Surrogate-model predictions

According to ML-estimated HSE06, F on O's site next to interstitial Fe in monoclinic ZrO2 (space group P21/c) (remark: shallow levels aren't counted) has a +2/+1 level relative to the VBM of 3.41 eV.

According to estimated HSE06, an extra Fe atom between lattice sites in the first coordination shell of Cl at a site normally held by O in litharge-type SnO has a binding energy when E_F lies at the conduction band's bottom of 0.03 eV.

At the surrogate HSE06 level, C on La's site next to interstitial Cl in rhombohedral LaAlO3 shows a pair binding energy at total charge -2 of 2.18 eV.

At the estimated HSE06 level, the first-neighbour pair formed by the Hf-on-Ga substitution and N at an interstitial site in wurtzite GaN (space group P63mc) shows a binding energy for Hf_Ga(+1) + N_i(0) → Hf_Ga–N_i(+1) of 0.57 eV.